At the ML-r2SCAN meta-GGA level, Al1 As2 Li3 Mo2 O14 (P-1, no. 2) shows a zero-point energy of 77 meV per atom.
According to ML-r2SCAN meta-GGA, Cr3 Ge1 Pd9 Sc24 (Pnma, no. 62) has a resistivity × MFP along the best axis of 31 ×10⁻¹⁶ Ω m².
According to ML-r2SCAN+U, Mn1 Nb1 O6 P1 (Cm, no. 8) (T/K = 300) has a median MFP of heat-carrying phonons of 22 nm.
According to ML-r2SCAN meta-GGA, Al1 Bi1 O2 S1 (P4mm, no. 99) has a maximum polar-mode LO frequency ω<sub>LO</sub> of 654 cm-1.
According to ML-r2SCAN with HSE06 band edges, Ti substituting for Nb (TiNb) in N1 Nb1 O1 (P2<sub>1</sub>/c, no. 14) (under the most favorable growth conditions for the defect) (remark: further charges may be stable) has a formation energy (charge +2, Fermi level at VBM) of 0.1 eV.
At the ML-r2SCAN meta-GGA level, Al3 Ca1 Pd1 (Pm-3m, no. 221) shows an optical reflectivity R at 450 nm of 56 %.
At the ML-r2SCAN+rVV10 level, O7 S3 Se2 Te2 (Ima2, no. 46) shows a highest long-wavelength LO phonon frequency ω<sub>LO</sub> of 965 cm-1.
At the ML-r2SCAN meta-GGA level, Ce1 Ga1 (C2/m, no. 12) shows a normalized volume derivative of the magnetic moment, (V/M)(dM/dV) of 0.8.
According to ML-r2SCAN meta-GGA, Sb6 Y1 Zn6 (C2/m, no. 12) has a real part of the dielectric function at 633 nm of 12.
According to ML-r2SCAN shifted to the HSE06 gap, ordered MgSe<sub>0.5</sub>S<sub>0.5</sub> (Pmmn, no. 59) has an index of refraction for c-polarized light (589 nm) of 2.4.
At the ML-r2SCAN meta-GGA level, Sr2NbN3 (C2/c) (at 300 K) shows a lattice thermal conductivity of 2.2 W/(m K).
At the ML-r2SCAN meta-GGA level, Cu2 Ga5 Pt1 Th1 Ti12 (P-6m2, no. 187) shows an imaginary part of the interband dielectric function at 3 eV of 14.